Estimates for ideal, clean interfaces

crystal, functional, remark, W_sep [J/m^2]
LaRh2(110) on Ti6Ge5(010), estimated r²SCAN+rVV10, -, 3.75
MgSe(100) on Bi2S3(100), estimated r²SCAN+rVV10, -, 0.44
PdHg(101) on Ta2Ni(110), estimated r²SCAN+rVV10, -, 3.64
Al4CO4(010) on Te(10-10), estimated r²SCAN+rVV10, -, 0.36
I-42m V3S(110) on Fm-3m TaN(100), estimated r²SCAN+rVV10, -, 3.71
Im-3m Ta(100) on Pmc21 ScAlN2(010) [wurtzite (10-10)], estimated r²SCAN+rVV10, this method failed a lab check: work of separation, 2.7
Mo(111) on TiRe(100), estimated r²SCAN+rVV10, -, 5.82
Pnnm Pd2B(010) on P21/m MoTe2(001), estimated r²SCAN+rVV10, -, 1.08